These calculated values have been blurred a little, so none is exact.

Approximate PBE0 (0/2−) charge transition level above the VBM for Sc on Zr's site next to interstitial H in monoclinic ZrO2 (P21/c): 4.4 eV.
For reference, the approximate PBE0 (2−/3−) charge transition level above the VBM for the V_{Al}–C_{Al} center in alpha-Al2O3 (remark: C_Al–v_Al(-3) may not be converged) is 6.57 eV.
Estimated (0/2−) charge transition level above the VBM for the H_{i}–In_{Hf} center in baddeleyite-type HfO2 (approximate PBE0): 4.73 eV.
For the (3+/0) charge transition level above the VBM of the C_{O}–Al_{Zr} center in ordered Hf0.5Zr0.5O2 (Pc, #7, ordered arrangement of the alloy atoms), approximate DFT (r2SCAN) yields about 2.8 eV.
The (0/2−) charge transition level above the VBM for the Si_{La}–Hf_{La} center in A-La2O3 (remark: the host may rearrange around Hf_La–Si_La(0); Hf_La–Si_La(-2) has rearranged away from the named sites; the host may rearrange around Hf_La–Si_La(-2)), according to approximate DFT (r2SCAN), is 4.19 eV.
In this work, the (1+/2−) charge transition level above the VBM for the Hf_{Zr}–C_{O} center in m-ZrO2 at the approximate PBE0 level is 3.19 eV.
Next is the Ti_{Mg}–N_{O} center in rock-salt MgO, where approximate PBE0 puts the (1+/0) charge transition level above the VBM at 4.4 eV.
Modelling the Zn_{Ga}–As_{N} center in alpha-GaN (remark: As_N–Zn_Ga can rearrange into a lower defect) with approximate hybrid DFT (HSE06), one finds that the (1+/0) charge transition level above the VBM is 0.6 eV.
For the La_{Al}–Hf_{Al} center in α-Al2O3 (R-3c, #167) (remark: Hf_Al–La_Al(+3) may not be converged), the approximate hybrid DFT (HSE06) (3+/2+) charge transition level above the VBM is about 0.3 eV.
Based on approximate hybrid DFT (HSE06), the (0/1−) charge transition level above the VBM for the N_{i} defect in diamond cubic Si (Fd-3m, #227) is estimated at about 0.88 eV.
The approximate hybrid DFT (HSE06) (0/2−) charge transition level above the VBM for Sn on Hf's site next to W on Hf's site in monoclinic HfO2 (P21/c) is about 5.0 eV.
